Estimates for ideal, clean interfaces

crystal, functional, remark, interfacial work of separation [J/m2]
Mo2N (001) (I41/amd)/Y2C3 (100) (I-43d) interface, ML-predicted r2SCAN+rVV10, -, 2.41
CuAu (101) deposited on fluorite-structured PbF2 (110), ML-predicted r2SCAN+rVV10, this method failed a lab check: a work of adhesion's change between two substrates, 0.49